crystal, symmetry, method, conduction-band effective mass [m0]
C4H12O14P2Mn, P-1, ML-r²SCAN+rVV10, 10
orthorhombic RbCuZnS2, Cmme, ML-DFT (r2SCAN), 0.5
rhombohedral La2H4Se, R-3m, ML-DFT (r2SCAN), 1.1
orthorhombic (H3O)Ga(HAsO3)2, Fdd2, ML-r²SCAN+rVV10, 0.8
orthorhombic ZrRu2O7, Pnna, ML-r²SCAN+rVV10, 1.4
C32H22Sb2N4O2, P-1, ML-r²SCAN+rVV10, 5
orthorhombic CdNiPd4F12, Pnnm, ML-r²SCAN+U, 6
triclinic Na2CrF8, P-1, ML-DFT (r2SCAN), 12
cubic HfTe2O8, P213, ML-DFT (r2SCAN), 0.5
orthorhombic Na4HgVBr8, Cmmm, ML-r²SCAN+U, 0.6
CaSrSiSe4, P21/m, ML-r²SCAN+rVV10, 0.7
orthorhombic CH6N2O3, Pbcn, ML-r²SCAN+rVV10, 2.0
Be3Hf2O7, P-421m, ML-DFT (r2SCAN), 1.2
CuMg2ISe4, Cm, ML-r²SCAN+rVV10, 0.3
monoclinic AlSn3TeSe2I3, C2/m, ML-r²SCAN+rVV10, 0.4
rhombohedral PbSn3O8, R-3m, ML-r²SCAN+rVV10, 0.3